# Estimates from a network trained on simulations for known or invented materials (not first-principles results)

Calculations on the junction between Zn0.875Mg0.125S0.9375Te0.0625 and Ga0.375Al0.625As grown on AlAs0.6875P0.3125(001) with ML-HSE06 + spin-orbit coupling yield a predicted first layer's gap of 2.6 eV.
Calculations on V3Pd2AuAl3 (space group P-62m, #189) with ML-DFT (r2SCAN) yield a Debye temperature of 377 K.
With ML-DFT (r2SCAN), we obtain for La2Ti2Fe6AgC3 (space group Pnma, #62) an interband ε2 (1.25 eV) of 29.
Calculations on LiCr14Te18 (space group Pa-3, #205) with ML-DFT (r2SCAN) yield an absorption of a small sphere in water (400 to 700 nm) of 10 μm²/μm³.
With ML-DFT (r2SCAN), we obtain for garnet-type Ca3Zn3Te2O12 (at 300 K) a median speed (heat carriers) of 3.3 km/s.
Calculations on Y2Cu4AlP3 (space group P-4m2, #115) with ML-DFT (r2SCAN) yield an absorption of a small sphere in water (400 to 700 nm) of 13 μm²/μm³.
Calculations on Ti2V2BiAuC2 (space group P1) with ML-DFT (r2SCAN) yield an interband ε2 (5 eV) of 11.
Calculations on Ca6Zn23 (space group Fm-3m) with ML-DFT (r2SCAN) yield a wavelength (dip in reflectance) of 566 nm.